Compound; Symmetry; Theory; Estimated VBM–CBM gap [eV]
InTlK₂Br₆; Fm-3m; ML-HSE; 2.55